Surrogate-model predictions

surrogate r²SCAN+rVV10 run on Fe2O3(01-12) on a Ca2Ta2O7(100) substrate finished: work of separation = 1.28 J/m^2
surrogate r²SCAN+rVV10 run on Cu3Sn(001) on a Ti2N(111) substrate finished: work of separation = 2.95 J/m^2
surrogate r²SCAN+rVV10 run on IrSi(101) on a hexagonal La(0001) substrate finished: work of separation = 3.21 J/m^2
surrogate r²SCAN+rVV10 run on Pd2Si(10-10) on a Ni2B(110) substrate finished: work of separation = 3.74 J/m^2